A fitted model's guesses for materials that may not exist.

Calculations on a (0 0 1)-oriented Ta4Nb4V surface (I4/mmm) with ML-RPBE yield a RPBE adsorption energy of S of -3.33 eV.

Calculations on Ni2PdF8 (C2/m) with ML-r2SCAN+U yield a bulk modulus B of 84 GPa.

Calculations on an In_Na center in sodium nitrate (P21/m) with an ML model of the study of a defect (r2SCAN, against HSE06's band edges) (remark: further charges may be stable) yield a formation energy of the defect with the Fermi level at mid-gap, under growth conditions that favour it of 2.54 eV.

Calculations on TiTl12Si3C2O2 (Fm-3m) with ML-r²SCAN yield a ΔEf of -0.20 eV per atom.